Estimated by a model fitted to DFT

[estimated r2SCAN+rVV10] NiAl(110) on ScPO4(100) (zircon structure) (remark: this method failed a lab check: a work of adhesion's change between two substrates): work of separation = 0.54 J/m²
[estimated r2SCAN+rVV10] trigonal Ta₂C(10-10)/rhombohedral As(0001): work of separation = 3.16 J/m²
[estimated r2SCAN+rVV10] I-42m Cu2ZnGeSe4(001) on R-3m NaHoS2(10-14): work of separation = 0.72 J/m²
[estimated r2SCAN+rVV10] c-BN(100)/monoclinic AlNbO₄(20-1): work of separation = 1.77 J/m²
[estimated r2SCAN+rVV10] R-3m Ti5Al2C3(0001) on I4/mmm La2BiO2(103): work of separation = 2.47 J/m²
[estimated r2SCAN+rVV10] hexagonal Co(10-10)/cubic TaC(100): work of separation = 2.78 J/m²
[estimated r2SCAN+rVV10] cubic ScF₃(100)/tetragonal BiOCl(001): work of separation = 0.43 J/m²
[estimated r2SCAN+rVV10] I-42d AgGaSe2(101) on P42/mnm MgH2(110): work of separation = 0.81 J/m²
[estimated r2SCAN+rVV10] tetragonal Th₂N₂Te(101)/SiC(110) [F-43m]: work of separation = 1.18 J/m²
[estimated r2SCAN+rVV10] P-6m2 NbN(10-12) on Pa-3 PdAs2(100): work of separation = 3.5 J/m²
[estimated r2SCAN+rVV10] monoclinic SrAl₄O₇(001)/cubic Ag₂O(110): work of separation = 1.46 J/m²
[estimated r2SCAN+rVV10] tetragonal Sr₂Nb₅O₉(001)/monoclinic TiS₃(001) (remark: this method failed a lab check: work of separation): work of separation = 1.15 J/m²
[estimated r2SCAN+rVV10] hexagonal NdGa₂(0001)/cubic Cu₃Au(100): work of separation = 2.79 J/m²
[estimated r2SCAN+rVV10] cubic HfN(100)/hexagonal PbI₂(0001) (remark: this method failed a lab check: work of separation): work of separation = 0.56 J/m²
[estimated r2SCAN+rVV10] cubic LaMg₂(111)/C15 ZrW₂(111): work of separation = 3.49 J/m²
[estimated r2SCAN+rVV10] Fe(110) deposited on ZrSiO₄(101) (zircon structure) (remark: this method failed a lab check: a work of adhesion's change between two substrates): work of separation = 1.68 J/m²
[estimated r2SCAN+rVV10] rhombohedral LiCoO₂(10-14)/orthorhombic ScAlN₂(100) [wurtzite (11-20)]: work of separation = 1.57 J/m²
[estimated r2SCAN+rVV10] tetragonal Co₂B(110)/cubic ZrRh₃(110): work of separation = 4.05 J/m²
[estimated r2SCAN+rVV10] rhombohedral Ba₂BiSbO₆(0001)/6H SiC(0001)B: work of separation = 2.7 J/m²
[estimated r2SCAN+rVV10] Pmmn Ag3Sn(021) on P42/mnm SnO2(101) (remark: this method failed a lab check: work of separation): work of separation = 1.16 J/m²
[estimated r2SCAN+rVV10] orthorhombic LaRh(010)/cubic SrF₂(111) (remark: this method failed a lab check: work of separation): work of separation = 0.49 J/m²
[estimated r2SCAN+rVV10] cubic RbGeI₃(100)/tetragonal Ba₂ZrO₄(001): work of separation = 0.54 J/m²
[estimated r2SCAN+rVV10] cubic SrPd₂(111)/cubic ScPt₃(100): work of separation = 2.7 J/m²
[estimated r2SCAN+rVV10] tetragonal Sn(100)/tetragonal W₂B(211): work of separation = 2.67 J/m²
[estimated r2SCAN+rVV10] I4/mmm MoSi2(110) on I4/mmm TiAl3(001): work of separation = 3.89 J/m²
[estimated r2SCAN+rVV10] tetragonal TaTe₄(100)/tetragonal Ba₂SnO₄(001) (remark: this method failed a lab check: work of separation): work of separation = 0.36 J/m²
[estimated r2SCAN+rVV10] α-V₂C(110)/scheelite-type HfGeO₄(001) (remark: this method failed a lab check: work of separation): work of separation = 2.92 J/m²
[estimated r2SCAN+rVV10] L12 NbIr₃(100)/cubic FeCo(110): work of separation = 5.15 J/m²
[estimated r2SCAN+rVV10] AgMg(110) on N-ended MoN(11−20) (δ-MoN structure) (remark: this method has passed no lab check, and failed one on pairs that react): work of separation = 1.57 J/m²
[estimated r2SCAN+rVV10] Im-3m Nb(111) on Fm-3m K2SiF6(111) (remark: this method failed a lab check: work of separation): work of separation = 0.37 J/m²
[estimated r2SCAN+rVV10] tetragonal LaOF(101)/cubic GeTe(111): work of separation = 0.6 J/m²
[estimated r2SCAN+rVV10] Fm-3m Ar(100) on P-3m1 Tm2O2S(01-11): work of separation = 0.15 J/m²